# A fitted model's guesses for possibly hypothetical materials (not simulated directly)

CaInSn₄(2 0 1) slab in Cmmm, #65
functional: ML-RPBE
RPBE-calculated adsorption energy E_ads for CO: -0.30 eV

Mn2AuNbTe4 in P-42m
functional: ML-r2SCAN+rVV10
bulk modulus B: 25.9 GPa